Neural-network predictions for known or invented materials.

Task: estimate the ML-DFT (r2SCAN) result for glassy Si0.64Al0.36O1.257N0.375 (remark: a learned potential made the glass).
Answer: formation energy per atom (ΔEf) -2.47 eV per atom

Q: What does ML-r2SCAN+D3 give for glassy Ga15Ge9S76 (remark: a learned potential made the glass)?
A: The formation energy per atom (ΔEf) is -0.25 eV per atom.

Task: estimate the ML-r2SCAN+D3 result for amorphous Si41As11S48 (remark: a learned potential made the glass).
Answer: formation energy per atom (ΔEf) -0.39 eV per atom

Task: estimate the ML-r2SCAN+D3 result for glassy Si18Te3Se79 (remark: a learned potential made the glass).
Answer: formation energy per atom (ΔEf) -0.18 eV per atom

Task: estimate the ML-r2SCAN+D3 result for amorphous Ga22Te70Se8 (remark: a learned potential made the glass).
Answer: formation energy per atom (ΔEf) -0.13 eV per atom

Q: What does ML-r2SCAN+D3 give for amorphous Sb9Si4Te53Se34 (remark: a learned potential made the glass)?
A: The formation energy per atom (ΔEf) is 0.01 eV per atom.

Q: What does ML-r2SCAN+D3 give for amorphous Ge28As10Te39Se23 (remark: a learned potential made the glass)?
A: The formation energy per atom (ΔEf) is 0.00 eV per atom.

Q: What does ML-r2SCAN+D3 give for glassy As75Se25 (remark: a learned potential made the glass)?
A: The formation energy per atom (ΔEf) is 0.06 eV per atom.